Values estimated by a neural network (not first-principles results).

1. amorphous Ge76Ga24 oxynitride with 35% N: ML-r2SCAN (remark: a learned potential made the glass) formation energy -1.58 eV/atom
2. C18H13N5 (P-1), C vacancy: ML-r²SCAN with HSE06 band edges (remark: further charges may be stable) transition level above valence band (+1/0) 0.01 eV
3. SrSc2O6 (P-31m), diffusion of interstitial oxygen, path: the easiest: ML-HSE06 on a learned potential's paths migration barrier 1.25 eV
4. β-Al1.5In0.5O3/β-AlIn0.5Ga0.5O3 on β-Ga2O3(−201): an ML model of a dielectric-dependent hybrid with spin–orbit coupling (remark: this method failed a lab check) hole barrier from the first layer into the second -0.29 eV